Surrogate-model predictions

Crystal, Theory, Remark, Result
tetragonal NbP(103)/hexagonal NiSb(10-10) stack, estimated r2SCAN+rVV10, -, work of interfacial separation 1.46 J m⁻²
cubic LiZn(100)/hexagonal MgB2(10-10) stack, estimated r2SCAN+rVV10, -, work of interfacial separation 2.77 J m⁻²
trigonal Sb2Te(0001)/orthorhombic PtGe(001) stack, estimated r2SCAN+rVV10, -, work of interfacial separation 0.77 J m⁻²
hexagonal MoC(10-11)/β-K2SO4(001) stack, estimated r2SCAN+rVV10, this method failed a lab check: work of separation, work of interfacial separation 0.71 J m⁻²
cubic SrN2O6(110)/orthorhombic CaTiO3(100) stack, estimated r2SCAN+rVV10, -, work of interfacial separation 0.63 J m⁻²
tetragonal FePt(001)/Heusler Co2MnSn(111) stack, estimated r2SCAN+rVV10, -, work of interfacial separation 4.97 J m⁻²
tetragonal AlInP2(100) [zincblende (110)]/orthorhombic Sb2Se3(100) stack, estimated r2SCAN+rVV10, -, work of interfacial separation 0.43 J m⁻²
fcc Al(110)/A15 Cr3Si(100) stack, estimated r2SCAN+rVV10, -, work of interfacial separation 3.5 J m⁻²
cubic MgPd(110)/orthorhombic Sr2Nb2O7(010) stack, estimated r2SCAN+rVV10, this method failed a lab check: work of separation, work of interfacial separation 0.96 J m⁻²
tetragonal FePd(101)/orthorhombic Cu3Sn(001) stack, estimated r2SCAN+rVV10, -, work of interfacial separation 2.53 J m⁻²
tetragonal MgH2(100)/cubic CdF2(110) stack, estimated r2SCAN+rVV10, -, work of interfacial separation 1.59 J m⁻²
monoclinic Pt5Se4(001)/cubic Ag2O(110) stack, estimated r2SCAN+rVV10, this method failed a lab check: work of separation, work of interfacial separation 1.4 J m⁻²
cubic Fe(100)/hexagonal NdGa2(10-12) stack, estimated r2SCAN+rVV10, -, work of interfacial separation 3.08 J m⁻²
L10 MnPt(110)/rhombohedral LiPb(11-20) stack, estimated r2SCAN+rVV10, -, work of interfacial separation 2.09 J m⁻²
hexagonal Cd(0001)/rhombohedral CdCl2(0001) stack, estimated r2SCAN+rVV10, this method failed a lab check: work of separation, work of interfacial separation 0.28 J m⁻²
tetragonal NbAs(103)/monoclinic Ta2O5(110) stack, estimated r2SCAN+rVV10, this method failed a lab check: work of separation, work of interfacial separation 0.76 J m⁻²
cubic NaBr(110)/monoclinic TiS3(10-1) stack, estimated r2SCAN+rVV10, -, work of interfacial separation 0.26 J m⁻²
Be(0001)/CeO2(110) stack, estimated r2SCAN+rVV10, this method failed a lab check: a work of adhesion's change between two substrates, work of separation (WoS) 1.24 J m⁻²
tetragonal Sr4As2O(101)/SiO2(101) [I-42d] stack, estimated r2SCAN+rVV10, -, work of interfacial separation 2.64 J m⁻²
antifluorite Ir2P(110)/fcc Pt(110) stack, estimated r2SCAN+rVV10, -, work of interfacial separation 4.42 J m⁻²
hexagonal AuSn(0001)/cubic ThN(100) stack, estimated r2SCAN+rVV10, -, work of interfacial separation 2.29 J m⁻²
orthorhombic CaAg(010)/hexagonal TaSi2(0001) stack, estimated r2SCAN+rVV10, -, work of interfacial separation 2.03 J m⁻²
Fdd2 Y3Ge5(001) on F-43m ZnS(110), estimated r2SCAN+rVV10, this method failed a lab check: work of separation, work of interfacial separation 0.77 J m⁻²
cubic RuAl(111)/hexagonal YGa2(10-11) stack, estimated r2SCAN+rVV10, -, work of interfacial separation 3.84 J m⁻²
hexagonal Co(0001)/cubic HfW2(111) stack, estimated r2SCAN+rVV10, -, work of interfacial separation 4.93 J m⁻²
I41/amd ZrSiO4(110) on P42/mnm MnF2(101), estimated r2SCAN+rVV10, -, work of interfacial separation 1.28 J m⁻²
α-Pa(110)/tetragonal MoO2(100) stack, estimated r2SCAN+rVV10, -, work of interfacial separation 3.9 J m⁻²
Fm-3m Ir(111) on P-3m1 MgBr2(0001), estimated r2SCAN+rVV10, this method failed a lab check: work of separation, work of interfacial separation 0.37 J m⁻²
cubic TaC(100)/tetragonal Y2BiO2(001) stack, estimated r2SCAN+rVV10, -, work of interfacial separation 2.05 J m⁻²
cubic Sc3InN(100)/cubic MgRh2O4(100) stack, estimated r2SCAN+rVV10, this method failed a lab check: work of separation, work of interfacial separation 6.14 J m⁻²
Sc(0001)/Al-ended Ti3AlC2(0001) stack, estimated r2SCAN+rVV10, "this method has passed no lab check, and failed one on pairs that react", work of separation (WoS) 3.05 J m⁻²
tetragonal VNi3(001)/spinel MgSc2S4(100) stack, estimated r2SCAN+rVV10, this method failed a lab check: work of separation, work of interfacial separation 1.9 J m⁻²